These calculated values have been blurred a little, so none is exact

When a nearest-neighbor pair of substitutional Ta on the Zr sublattice and Al replacing a Zr atom in monoclinic ZrO2 is calculated with approximate HSE06, the transition level above valence band (0/-1) is 4.57 eV.

We ran approximate HSE06 on a single In atom replacing Zn adjacent to Na at a site normally held by Zn in wurtzite ZnO [P63mc] (remark: a level of Na_Zn may be missing) and found that its binding energy evaluated at mid-gap is 0.66 eV.

When one Ti atom in place of a host Al atom next to the C_Al substitutional defect in sapphire (Al2O3) is calculated with approximate HSE06 (remark: C_Al–Ti_Al(-3) has rearranged away from the named sites; C_Al–Ti_Al(-4) has rearranged away from the named sites; the host may rearrange around C_Al–Ti_Al(-4)), the position of the -3/-4 level above the VBM is 6.26 eV.

When Sc on Hf's site next to Si on Hf's site in HfZrO4 [Pc] (an ordered alloy) is calculated with approximate HSE06 (remark: some electrons of Sc_Hf–Si_Hf(-3) may be the host's own; some electrons of Si_Hf(-2) may be the host's own), the binding energy of the -3 complex is -0.45 eV.

We ran approximate r2SCAN on interstitial Cr atoms in the +1 charge state in BAs (zinc-blende, unpaired electrons: 5) and found that its migration barrier (in all three dimensions) is 1.6 eV.

When a single N interstitial as a nearest neighbour of the O interstitial in 4H-SiC is calculated with approximate HSE06 (remark: N_i–O_i can rearrange into a lower defect; the host may rearrange around N_i–O_i(+1); N_i can rearrange into a lower defect), the fixed-charge binding energy (q = +1) is 2.51 eV.

When Al on Si's site next to P on Si's site in hafnon (HfSiO4) is calculated with approximate HSE06, the E_B (neutral) is 5.94 eV.

When Li occupying one Ga site paired with substitutional Hf on the Ga site at nearest-neighbour distance in beta-Ga2O3 is calculated with approximate HSE06, the (0/-1) level measured from the valence band maximum is 1.18 eV.

We ran approximate HSE06 on an empty B lattice site with one C atom in place of a host N atom as its nearest neighbour in h-BN (remark: C_N–v_B can rearrange into a lower defect; v_B can rearrange into a lower defect) and found that its binding energy for E_F pinned at mid-gap is 1.43 eV.

When O on As's site next to Si on Al's site in zinc-blende AlAs is calculated with approximate HSE06, the fixed-charge binding energy (q = +1) is 0.78 eV.

We ran approximate HSE06 on a nearest-neighbor pair of magnesium in place of one aluminum atom and beryllium substituting for aluminum in wurtzite AlN and found that its E(-1/-2) − E_VBM is 1.66 eV.

We ran approximate r2SCAN on Zr in interstitial configuration with charge +2 in Si3N4 [P63/m] (β-phase, unpaired electrons: 2) and found that its activation energy for migration (along [0 0 1]) is 0.55 eV.

When substitutional B on the Si site directly beside B substituting for Si in α-quartz SiO2 is calculated with approximate HSE06, the binding energy evaluated at the conduction band's bottom is -1.42 eV.

When the C_O-H_i pair in ferroelectric orthorhombic HfO2 is calculated with approximate HSE06, the binding energy of the pair in charge state +1 is 1.56 eV.

We ran approximate HSE06 on a complex of the Ga_Si substitutional defect and the H interstitial at nearest-neighbour separation in diamond cubic Si [Fd-3m] and found that its pair binding energy for a Fermi level at the conduction band's bottom is 0.39 eV.

When Al on the Y site next to a Hf atom occupying an Y site in bixbyite Y2O3 is calculated with approximate HSE06, the ε(+1/0) referenced to the valence band edge is 5.3 eV.